Estimated by a model fitted to DFT

β-Si3N4, substitutional beryllium on the silicon sublattice next to interstitial beryllium by surrogate HSE06 (remark: shallow levels aren't counted) → transition level above valence band (0/-2) 5.05 eV
crystalline InGaZnO4, with Ga and Zn ordered in rows, Ge_In-V_Ga pair by surrogate HSE06 (remark: shallow levels aren't counted) → -1/-2 ionization level above the VBM 1.36 eV
zinc-blende ZnSe, C substituting for Se next to a N_Se substitution by ML-estimated HSE06 (remark: shallow levels aren't counted) → thermodynamic charge transition level (-2/-3) from the valence band 1.41 eV
monoclinic ZrO2, first-neighbour pair formed by the Be_Zr substitutional defect and Nb on the Zr sublattice by ML-estimated HSE06 (remark: shallow levels aren't counted) → (+2/+1) level measured from the valence band maximum 0.61 eV
rutile SnO2, Si on O's site next to interstitial H by ML-predicted HSE06 (remark: shallow levels aren't counted) → location of ε(+1/0) above the valence band edge 2.06 eV
diamond-cubic Ge, Mg_Ge-Zn_Ge pair by ML-predicted HSE06 (remark: shallow levels aren't counted) → ε(-1/-2) above the valence band maximum 0.15 eV
β-Ga2O3, Cr interstitial and substitutional S on the O site side by side by surrogate HSE06 (remark: shallow levels aren't counted) → E(+4/+3) − E_VBM 1.02 eV
wurtzite AlN, N vacancy paired with a Cr atom at an interstitial site by surrogate HSE06 (remark: shallow levels aren't counted) → ε(+1/0) referenced to the valence band edge 3.67 eV